Estimates for ideal, clean interfaces

Crystal & Functional & Remark & Work of separation [J/m²] \\
\hline
Pm-3m PdCu3(111) on F-43m YNiSb(100) & ML-estimated r2SCAN+rVV10 & this method failed a lab check: work of separation & 2.39 \\
orthorhombic Zr$_{3}$AlN(001) deposited on cubic CdF$_{2}$(111) & ML-estimated r2SCAN+rVV10 & this method failed a lab check: work of separation & 2.21 \\